| crystal | space group | theory | result |
|---|---|---|---|
| Sr2AgIn8 | P4/mmm | ML-DFT-r2SCAN | volume 27.0 Å³/atom |
| Cr3AgPt3S10 | P63 | ML-DFT-r2SCAN | cohesive energy 4.15 eV/atom |
| Pd2InSb | P21/c | ML-DFT-r2SCAN | interband ε2 (3 eV) 11.6 |
| NaLiMgTe2 | P3m1 | ML-r2SCAN+rVV10 and PBEsol+U | largest harvesting figure 0.59 GPa |